Q: What does ML-HSE give for platinum gold fluoride (PtAuF₅) [#2]?
A: The electronic polarisability is 12 Å³ per formula unit.